Surrogate-model predictions for possibly hypothetical materials.

Ru$_{2}$RaS$_{6}$ (P-31m, #162) by ML-r²SCAN → effective mass of electrons along the crystallographic c axis 3.5 m₀
Pb(111) on RhSi(001) (FeSi structure) by ML-r2SCAN+rVV10 → interlayer distance at the interface 2.31 angstrom